{"compound": "KSrLaCl6", "space_group": "P21/c", "method": "ML-r²SCAN + SOC", "CB spin splitting [meV]": 0.0}
{"compound": "AcGaTeO₆", "space_group": "P312", "method": "ML-r²SCAN + SOC", "CB spin splitting [meV]": 0.0}
{"compound": "ordered Li₂Al₂Si₀.₅Ge₀.₅B₂S₉", "space_group": "P2/c", "method": "ML-r²SCAN + SOC", "CB spin splitting [meV]": 0.0}
{"compound": "Mg2Ga(OH)7", "space_group": "C2/c", "method": "ML-r²SCAN + SOC", "CB spin splitting [meV]": 0.0}
{"compound": "CaLu₂As₂O₇", "space_group": "R32", "method": "ML-r²SCAN + SOC", "CB spin splitting [meV]": 5.6}
{"compound": "LiCuAl2S4", "space_group": "I-4", "method": "ML-r²SCAN + SOC", "CB spin splitting [meV]": 0.0}
{"compound": "AlI₂", "space_group": "R3c", "method": "ML-r²SCAN + SOC", "CB spin splitting [meV]": 1.1}
{"compound": "P7H9Cl2GaAs", "space_group": "C2/m", "method": "ML-r²SCAN + SOC", "CB spin splitting [meV]": 0.0}
{"compound": "Y₃S₂Cl₁₀", "space_group": "P1̄", "method": "ML-r²SCAN + SOC", "CB spin splitting [meV]": 0.0}
{"compound": "CsHgCl₃", "space_group": "Pm3̄m", "method": "ML-r²SCAN + SOC", "CB spin splitting [meV]": 0.0}
{"compound": "Sn₃W₂O₁₂", "space_group": "Pbcn", "method": "ML-r²SCAN + SOC", "CB spin splitting [meV]": 0.0}
{"compound": "Ba₂As₂Te₅", "space_group": "P2₁", "method": "ML-r²SCAN + SOC", "CB spin splitting [meV]": 1.4}